Machine-learning estimates, not calculations

[ML-predicted r2SCAN+rVV10] RbSmSe2(10-11) [R-3m]/lead sulfide (100) [Fm-3m] junction: W_sep = 0.37 J/m²
[ML-predicted r2SCAN+rVV10] iron diarsenide (101) [Pnnm]/SnF3(100) [Fm-3m] junction: W_sep = 0.57 J/m²
[ML-predicted r2SCAN+rVV10] P4/mmm TiAlN2(110) [rock salt (100)] on Im-3m Ta(110): W_sep = 2.69 J/m²
[ML-predicted r2SCAN+rVV10] Pm-3m BaMoO3(111) on Fm-3m Pt(111): W_sep = 4.35 J/m²
[ML-predicted r2SCAN+rVV10] hafnium nitride (100) [Fm-3m]/scandium diboride (0001) [P6/mmm] junction: W_sep = 4.02 J/m²
[ML-predicted r2SCAN+rVV10] vanadium(110) [Im-3m]/cadmium selenide (11-20) [P63mc] junction (remark: this method failed a lab check: work of separation): W_sep = 2.23 J/m²
[ML-predicted r2SCAN+rVV10] Cu2SnTe3(101) [Imm2]/tin disulfide (0001) [P-3m1] junction (remark: this method failed a lab check: work of separation): W_sep = 0.37 J/m²
[ML-predicted r2SCAN+rVV10] germanium(110) [Fd-3m]/hafnium oxide (110) [Pca21] junction: W_sep = 1.09 J/m²
[ML-predicted r2SCAN+rVV10] CoPt(001) [P4/mmm]/SrNbO3(010) [Pnma] junction: W_sep = 2.98 J/m²
[ML-predicted r2SCAN+rVV10] P63/mmc MoSe2(0001) on F-43m BeS(111)B: W_sep = 0.46 J/m²
[ML-predicted r2SCAN+rVV10] P-3m1 CaCd2P2(10-11) on Pc Ag2ZnSiS4(010): W_sep = 0.61 J/m²
[ML-predicted r2SCAN+rVV10] Fm-3m Co2MnAl(110) on Pbam Bi2Al4O9(010) (remark: this method failed a lab check: work of separation): W_sep = 1.18 J/m²
[ML-predicted r2SCAN+rVV10] Zr3O(0001) [R-3c]/germanium monosulfide (100) [Pnma] junction (remark: this method failed a lab check: work of separation): W_sep = 2.97 J/m²
[ML-predicted r2SCAN+rVV10] tantalum(110) [Im-3m]/praseodymium oxychloride (001) [P4/nmm] junction (remark: this method failed a lab check: work of separation): W_sep = 0.73 J/m²
[ML-predicted r2SCAN+rVV10] SrPd2(100) [Fd-3m]/tantalum phosphide (103) [I41md] junction: W_sep = 2.43 J/m²
[ML-predicted r2SCAN+rVV10] Im-3m W(111) on P-6m2 NbN(10-12): W_sep = 4.76 J/m²
[ML-predicted r2SCAN+rVV10] carbon(0001) [P63/mmc]/tungsten carbide (10-10) [P-6m2] junction: W_sep = 0.68 J/m²
[ML-predicted r2SCAN+rVV10] germanium telluride (11-20) [R3m]/magnesium phosphide (110) [Ia-3] junction: W_sep = 0.98 J/m²
[ML-predicted r2SCAN+rVV10] Cmcm TiSi2(010) on I-42d ZnSnP2(100) (remark: this method failed a lab check: work of separation): W_sep = 1.65 J/m²
[ML-predicted r2SCAN+rVV10] TaMoN(001) [P4/nmm]/nickel(111) [Fm-3m] junction: W_sep = 2.63 J/m²
[ML-predicted r2SCAN+rVV10] indium(101) [I4/mmm]/cobalt monogermanide (110) [C2/m] junction: W_sep = 2.4 J/m²
[ML-predicted r2SCAN+rVV10] dimolybdenum boride (211) [I4/mcm]/Ba2Nb5O9(001) [P4/mmm] junction: W_sep = 2.04 J/m²
[ML-predicted r2SCAN+rVV10] P63mc GaN(0001)A on Pnma BaCO3(001): W_sep = 1.2 J/m²
[ML-predicted r2SCAN+rVV10] iridium triarsenide (100) [Im-3]/lead tetrafluoride (001) [I4/mmm] junction: W_sep = 1.94 J/m²